Estimated by a model fitted to DFT

tetragonal V₈N (110)/tetragonal Ba₃TiS₅ (001) junction by ML-predicted r2SCAN+rVV10 (remark: this method failed a lab check: work of separation) => work of separation (WoS) 1.53 J/m2
D03 LaMg₃ (100)/L12 ScRh₃ (110) junction by ML-predicted r2SCAN+rVV10 => work of separation (WoS) 3.87 J/m2
β-Ta₂N (0001)/hexagonal Ta₅N₆ (0001) junction by ML-predicted r2SCAN+rVV10 => work of separation (WoS) 3.66 J/m2
Pm-3m KZnF3(110) on I-42d CuInSe2(110) by ML-predicted r2SCAN+rVV10 => work of separation (WoS) 0.68 J/m2